Rough figures, taken from calculations and perturbed at random.

Within approximate r2SCAN (VASP, relaxed), the electron barrier height shift for the C dopant occupying Si site 2 in the film of an a-Ti0.33(Si,Ge)0.67-on-Si0.5Ge0.5 contact (coordination 2 Ti + 1 Ge + 2 Si, sample 2) comes to about -0.10 eV.
Within the approximate HSE06 approximation, the E_bind for neutral defects (positive means attraction) for V_N-Si_Al in AlN (aluminium nitride) takes the value 2.19 eV.
The approximate r2SCAN result for the activation energy of diffusion of Ge migration by the vacancy mechanism in Mo (Im-3m, bcc, on Mo's site, paired with a vacancy of Mo) is 4.0 eV.
The value we adopt for the approximate r2SCAN with HSE06 band edges p-SBH of Al/F-terminated diamond(001) (remark: this method failed its lab check) is about 3.61 eV.
Based on approximate HSE06, the E_bind for neutral defects (positive means attraction) for V_Ga-Mg_Ga in GaP (gallium monophosphide) (remark: Mg_Ga–v_Ga(0) can rearrange into a lower defect; Mg_Ga–v_Ga can rearrange into a lower defect; v_Ga can rearrange into a lower defect) is estimated at about 1.33 eV.
For orthorhombic Cu3Ge(100) deposited on 4H SiC(10-10) (remark: this method failed a lab check: work of separation), approximate r2SCAN+rVV10 gives the ideal work of separation (W_sep) as 2.52 J/m2.
The approximate r2SCAN result for the E(+/0) - E_VBM of N_O-Hf_Y in cubic yttrium(III) oxide is about 1.3 eV.
The value we adopt for the approximate r2SCAN solute–vacancy pair binding energy (negative = repulsive) of V_W-mediated Zn_W diffusion in W (wolfram) is about 0.31 eV.
For C in a void of the film (site 1, with 1 Ti as neighbours) at a contact of amorphous Ti0.50(Si,Ge)0.50 on Si0.5Ge0.5, wide sample 9, we find the approximate r2SCAN (VASP, relaxed) segregation energy with respect to a bulk site to be 0.68 eV.
For reference, the approximate r2SCAN+rVV10 ideal work of separation (W_sep) for cubic YPtSb(110) deposited on tetragonal InGaSb2(100) [zincblende (110)] is 2.04 J/m2.
In approximate HSE06 + SOC, the conduction band lineup (GaN measured from In0.125Al0.875N) associated with the In0.125Al0.875N/GaN heterojunction, coherently strained to (10−10)-oriented Al0.25Ga0.75N is -0.6 eV.
We consider La on Hf's site next to S on O's site in monoclinic HfO2 (P21/c) (remark: a level of La_Hf–S_O may be missing), for which the approximate HSE06 E_bind for neutral defects (positive means attraction) is 1.52 eV.
Estimated E_bind for Mn_Ga⁺ + P_N⁰ → (Mn_Ga–P_N)⁺ (positive means attraction) for Mn on Ga's site next to P on N's site in wurtzite GaN (P63mc) (approximate HSE06): about 1.22 eV.
The short answer is that the approximate r2SCAN upper bound for the barrier height of long-range 3-D migration for interstitial hydrogen diffusion in Al2O3 (aluminium oxide) (C2/m, No. 12, θ-phase, charge state +1) is 0.8 eV.
With approximate r2SCAN, the unrelaxed W_sep for largely disordered NiZr on top of HfO2 (remark: a learned potential made the glass) is about 3.83 J/m2.
Modelling the β-Ga2O3/β-Al1.25Ga0.75O3 heterojunction, coherently strained to (001)-oriented β-Al0.25Ga1.75O3 with approximate dielectric-dependent hybrid + SOC, one finds that the conduction band lineup (β-Al1.25Ga0.75O3 measured from β-Ga2O3) is about 0.9 eV.
